According to ML-r2SCAN meta-GGA, the (100) face of Sr3In2O5Cl2 in #36 (from the bulk band edges) has an ionisation energy of 5.4 eV.

According to ML-r2SCAN+rVV10, monolayer Sb2Te3 on an Ag(110) electrode has an unrelaxed work of adhesion of 0.9 J/m².

According to ML-r2SCAN+rVV10, Ca8H15C4N9O3 in #14 has an incompressibility of 46 GPa.

At the ML-r2SCAN meta-GGA level, Ca3La2Y2Si3W2 in #166 shows a plasma energy of 2.0 eV.